Estimated by a model fitted to DFT

F-43m BAs (110) deposited on Pnma Sr2Si (100) by surrogate r2SCAN+rVV10 -> work of separation W_sep 0.9 J m-2
R-3m PdCoO2 (01-15) deposited on P6_3/mmc Co (0001) by surrogate r2SCAN+rVV10 -> work of separation W_sep 2.4 J m-2
Fm-3m DyH2 (110) deposited on P2_1/m PbTi3O7 (100) by surrogate r2SCAN+rVV10 (remark: this method failed a lab check: work of separation) -> work of separation W_sep 1.6 J m-2
Pa-3 PtP2(110) on Pbam Bi2Al4O9(010) by surrogate r2SCAN+rVV10 -> work of separation W_sep 0.8 J m-2
P4/nmm CuMnAs (001) deposited on P6_3/mmc AuSn (0001) by surrogate r2SCAN+rVV10 -> work of separation W_sep 2.5 J m-2
Pnma FeB (110) deposited on Fm-3m NbN (100) by surrogate r2SCAN+rVV10 -> work of separation W_sep 2.4 J m-2
Pm-3m VTc (100) deposited on Pm-3m CuAu3 (111) by surrogate r2SCAN+rVV10 -> work of separation W_sep 3.6 J m-2
Rh (111) on top of Si-terminated V3Si (111) (A15 type) by surrogate r2SCAN+rVV10 (remark: this method has passed no lab check, and failed one on pairs that react) -> work of separation W_sep 5.1 J m-2
P6/mmm BaAg5 (0001) deposited on Fm-3m KI (100) by surrogate r2SCAN+rVV10 (remark: this method failed a lab check: work of separation) -> work of separation W_sep 0.4 J m-2
P-3m1 NiTe2 (0001) deposited on Fm-3m Ag (100) by surrogate r2SCAN+rVV10 -> work of separation W_sep 1.2 J m-2
P6/mmm ScB2 (10-11) deposited on R-3m La2GeI2 (0001) by surrogate r2SCAN+rVV10 (remark: this method failed a lab check: work of separation) -> work of separation W_sep 0.5 J m-2
Fm-3m Ni (100) deposited on Fm-3m Fe3Al (111) by surrogate r2SCAN+rVV10 -> work of separation W_sep 4.3 J m-2
R-3m PdCoO2 (01-15) deposited on R3m InSe (0001) by surrogate r2SCAN+rVV10 (remark: this method failed a lab check: work of separation) -> work of separation W_sep 1.1 J m-2
Fm-3m Ag (110) deposited on Pm-3m YbHg (110) by surrogate r2SCAN+rVV10 -> work of separation W_sep 2.1 J m-2
Sr (001) on top of TiC (110) (rock salt type) by surrogate r2SCAN+rVV10 (remark: this method has passed no lab check, and failed one on pairs that react) -> work of separation W_sep 2.2 J m-2
Pm-3m ScPt (110) deposited on Fm-3m Ag (111) by surrogate r2SCAN+rVV10 -> work of separation W_sep 2.2 J m-2